Machine-learning estimates, not calculations

[ML-HSE06] 4H-silicon carbide, As dopant on a Si site next to a Mn interstitial defect (remark: shallow levels aren't counted): (1+/0) thermodynamic transition level above the valence band edge = 2.68 eV